crystal, space group, case, method, result
(100)-oriented ZrTiSb surface, "Pnma, #62", -, an ML model of the study of adsorption in HSE06 (starting from r2SCAN's structures), adsorption energy of OH by HSE06 -2.6 eV
Se2TiBa, Fm-3m, (110) surface, ML-RPBE, adsorption energy of N by RPBE -0.4 eV
(01-18)-oriented Hf4C3Fe surface, "R-3m, #166", -, an ML model of the study of adsorption in HSE06+D4 (starting from r2SCAN+rVV10's structures), adsorption energy of O by HSE06+D4 -2.5 eV
(112)-oriented Au5Zn2Al2 surface, "C2/m, #12", -, ML-RPBE, adsorption energy of N by RPBE 0.6 eV
(010)-oriented ordered TcTe1.5Se0.5 surface, "P21/m, #11", -, ML-DFT (r2SCAN), adsorption energy of F by r2SCAN -0.5 eV
TiPt2Zn, Fm-3m, (111) surface, ML-RPBE, adsorption energy of CO by RPBE -0.9 eV
Pd, Fm-3m, (111) surface, ML-RPBE, adsorption energy of CH3 by RPBE 0.9 eV
(11-22)-oriented CaCu5-type ThNi5 surface, -, -, ML-DFT (r2SCAN), adsorption energy of CO by r2SCAN -2.4 eV
(100)-oriented Na7VO6 surface, "P213, #198", -, ML-RPBE, adsorption energy of CO by RPBE -0.8 eV
(10-12)-oriented TiMo2C2 surface, "P-3m1, #164", -, an ML model of the study of adsorption in HSE06 (starting from r2SCAN's structures), adsorption energy of CO by HSE06 -2.1 eV
(101)-oriented TmZnGe surface, "Pnma, #62", -, an ML model of the study of adsorption in HSE06 (starting from r2SCAN's structures), adsorption energy of OH by HSE06 -2.1 eV
(01-18)-oriented Hf2Ir3Sn2 surface, "R3m, #160", -, "ML-BEEF-vdW, on RPBE's structures", adsorption energy of O by BEEF-vdW -1.4 eV